orthorhombic IrSi (010)/fcc Al (100) stack by ML-r²SCAN+rVV10 → shortest nearest-neighbor distance across the interface 2.42 Å
cubic ScAl3 (100)/orthorhombic GeS (100) stack by ML-r²SCAN+rVV10 → shortest nearest-neighbor distance across the interface 2.53 Å
rhombohedral La4Ti3O12 (01-12)/hexagonal La (0001) stack by ML-r²SCAN+rVV10 → shortest nearest-neighbor distance across the interface 2.37 Å
I-43m Li3NbO4(110) on Pnma PtSi(011) by ML-r²SCAN+rVV10 → shortest nearest-neighbor distance across the interface 1.69 Å
F-43m HoNiSb(110) on Pnma YF3(010) by ML-r²SCAN+rVV10 → shortest nearest-neighbor distance across the interface 2.21 Å
tetragonal Nb5Se4 (110)/cubic Nb3Sn (100) stack by ML-r²SCAN+rVV10 → shortest nearest-neighbor distance across the interface 2.58 Å
tetragonal Pd4Se (110)/trigonal PtSe2 (0001) stack by ML-r²SCAN+rVV10 → shortest nearest-neighbor distance across the interface 2.38 Å
cubic Co2MnGa (100)/scheelite-type HfGeO4 (112) stack, fit 2 by ML-r²SCAN+rVV10 → shortest nearest-neighbor distance across the interface 1.91 Å
F-43m AgI(100) on Cmc21 MoP2(111) by ML-r²SCAN+rVV10 → shortest nearest-neighbor distance across the interface 2.45 Å
cubic ZnSe2 (110)/TiO2 (100) (P4_2/mnm) stack, fit 2 by ML-r²SCAN+rVV10 → shortest nearest-neighbor distance across the interface 2.07 Å
rhombohedral NaScO2 (0001)/cubic TiIr3 (110) stack by ML-r²SCAN+rVV10 → shortest nearest-neighbor distance across the interface 2.33 Å
cubic InSb (111)B/rock-salt MgO (100) stack by ML-r²SCAN+rVV10 → shortest nearest-neighbor distance across the interface 2.30 Å
pyrite-type PtAs2 (100)/tetragonal SnO2 (100) stack by ML-r²SCAN+rVV10 → shortest nearest-neighbor distance across the interface 1.77 Å
tetragonal Tb2O2Te (103)/tetragonal ZnGeP2 (110) stack by ML-r²SCAN+rVV10 → shortest nearest-neighbor distance across the interface 1.89 Å
I4mm Pb2ZrTiO6(110) [perovskite (100)] on P63/m LaBr3(10-10) by ML-r²SCAN+rVV10 → shortest nearest-neighbor distance across the interface 2.75 Å
cubic ZnSe (100)/orthorhombic Si2N2O (110) stack by ML-r²SCAN+rVV10 → shortest nearest-neighbor distance across the interface 1.94 Å